Learned estimates of DFT results.

When a neutral Se vacancy defect (Va(Se)) in triclinic Sc3V8Fe5Se26O6 (No. 2) (Se-rich conditions) is calculated with ML-r2SCAN+U, the formation energy E_f is 0.63 eV.

We ran ML-DFT (r2SCAN) on a neutral Cs vacancy defect (VCs) in monoclinic cesium nitrite (No. 8) (Cs-rich conditions) and found that its formation energy E_f is 4.45 eV.